These calculated values have been blurred a little, so none is exact

Compound & Space group & Case & Functional & Remark & Result \\
\hline
ZnTe (zinc telluride) & F$\bar{4}$3m & complex formed by aluminum substituting for zinc and a tellurium vacancy & approximate HSE06 & Al_Zn–v_Te can rearrange into a lower defect; v_Te can rearrange into a lower defect & pairing energy (> 0 is attractive) for Fermi level at the valence band maximum -1.51 eV \\
Si2N2O & Cmc21 & C on N's site next to C on N's site & approximate HSE06 & - & (-/0) charge transition level above the VBM 2.59 eV \\
α-quartz germania & P3$_1$21 & iron diffusing interstitially, triply positive, unpaired electrons: 5 & approximate r2SCAN & - & migration energy (E$_m$) parallel to [0 0 1] 0.27 eV \\
ferroelectric orthorhombic hafnia & - & complex formed by scandium substituting for hafnium and silicon substituting for hafnium & approximate HSE06 & - & pairing energy (> 0 is attractive) for Sc$_{\mathrm{Hf}}^{-}$ + Si$_{\mathrm{Hf}}^{-}$ ⇌ (Sc$_{\mathrm{Hf}}$-Si$_{\mathrm{Hf}}$)$^{2-}$ 0.14 eV \\